Output of a DFT surrogate for materials that may not exist (not first-principles results):

Formula & Symmetry & Method & Remark & Result \\
\hline
TiN(001) deposited on C-terminated MoC(0001) & - & ML-r2SCAN+rVV10 & this method failed a lab check & work of separation 4.31 J/m² \\
orthorhombic Fr$_4$AlTlAg$_2$I$_{12}$ & Pmm2, no. 25 & ML-HSE06 & - & predicted band gap 0.92 eV \\